Crystal	Method	Remark	Estimated optical gap E_opt from Tauc extrapolation [eV]
amorphous Hf35Zr33Al32 oxynitride with 7% N	ML-r²SCAN with HSE06's shift	a learned potential made the glass; this method failed a lab check	4.49
amorphous silicon barium zirconium yttrium oxide (Ba/(Si+Ba+Zr+Y) = 0.12, Zr/(Si+Ba+Zr+Y) = 0.1, Y/(Si+Ba+Zr+Y) = 0.07)	ML-r²SCAN with HSE06's shift	a learned potential made the glass; this method failed a lab check	6.02
amorphous Sn48Si18In17Ga17 oxide	ML-r²SCAN with HSE06's shift	a learned potential made the glass; this method failed a lab check	2.77
amorphous Al49Nb32La19 oxide	ML-r²SCAN with HSE06's shift	a learned potential made the glass; this method failed a lab check	4.57
amorphous S50Hf27Zr14In9 oxide	ML-r²SCAN with HSE06's shift	a learned potential made the glass; this method failed a lab check	5.51
amorphous titanium hafnium niobium oxide (Hf/(Ti+Hf+Nb) = 0.28, Nb/(Ti+Hf+Nb) = 0.04)	ML-r²SCAN with HSE06's shift	a learned potential made the glass; this method failed a lab check	4.10
amorphous Sn–Ta–Ge alloy (49 at.% Sn, 40 at.% Ta and 11 at.% Ge)	ML-r²SCAN with HSE06's shift	a learned potential made the glass; this method failed a lab check	1.75
a-Sb–Te–Se (14 at.% Sb, 40 at.% Te and 46 at.% Se)	ML-r²SCAN with HSE06's shift	a learned potential made the glass; this method failed a lab check	0.73
amorphous Ta55Si25Lu20 oxide	ML-r²SCAN with HSE06's shift	a learned potential made the glass; this method failed a lab check	4.94
amorphous Ge57Si26Ti17 oxide	ML-r²SCAN with HSE06's shift	a learned potential made the glass; this method failed a lab check	5.05
a-HfZrBON (29.8 at.% Hf, 10.6 at.% Zr, 2.1 at.% B, 4.6 at.% O and 52.9 at.% N)	ML-r²SCAN with HSE06's shift	a learned potential made the glass; this method failed a lab check	2.71
amorphous hafnium scandium magnesium oxide (Sc/(Hf+Sc+Mg) = 0.36, Mg/(Hf+Sc+Mg) = 0.21)	ML-r²SCAN with HSE06's shift	a learned potential made the glass; this method failed a lab check	5.51
amorphous Si77Sb18W5 oxide	ML-r²SCAN with HSE06's shift	a learned potential made the glass; this method failed a lab check	4.82
a-Sb–Te–Se (5 at.% Sb, 63 at.% Te and 32 at.% Se)	ML-r²SCAN with HSE06's shift	a learned potential made the glass; this method failed a lab check	0.58
amorphous Si66Mg25Al9 oxide	ML-r²SCAN with HSE06's shift	a learned potential made the glass; this method failed a lab check	6.35
amorphous zirconium germanium aluminum boron oxide (Ge/(Zr+Ge+Al+B) = 0.27, Al/(Zr+Ge+Al+B) = 0.24, B/(Zr+Ge+Al+B) = 0.07)	ML-r²SCAN with HSE06's shift	a learned potential made the glass; this method failed a lab check	5.31
amorphous niobium silicon phosphorus oxide (Si/(Nb+Si+P) = 0.4, P/(Nb+Si+P) = 0.16)	ML-r²SCAN with HSE06's shift	a learned potential made the glass; this method failed a lab check	4.46
amorphous barium lanthanum oxide (La/(Ba+La) = 0.49)	ML-r²SCAN with HSE06's shift	a learned potential made the glass; this method failed a lab check	4.13
amorphous indium silicon oxide (Si/(In+Si) = 0.29)	ML-r²SCAN with HSE06's shift	a learned potential made the glass; this method failed a lab check	2.86
amorphous boron lanthanum silicon oxide (La/(B+La+Si) = 0.39, Si/(B+La+Si) = 0.06)	ML-r²SCAN with HSE06's shift	a learned potential made the glass; this method failed a lab check	6.38
amorphous As25Ge26Sb23Te26	ML-r²SCAN with HSE06's shift	a learned potential made the glass; this method failed a lab check	0.37
amorphous Si28Ge17S36Se19	ML-r²SCAN with HSE06's shift	a learned potential made the glass; this method failed a lab check	1.80
amorphous boron strontium silicon oxide (Sr/(B+Sr+Si) = 0.23, Si/(B+Sr+Si) = 0.03)	ML-r²SCAN with HSE06's shift	a learned potential made the glass; this method failed a lab check	6.87
a-AlYHfON (20.3 at.% Al, 12.3 at.% Y, 7.2 at.% Hf, 54.2 at.% O and 6 at.% N)	ML-r²SCAN with HSE06's shift	a learned potential made the glass; this method failed a lab check	4.78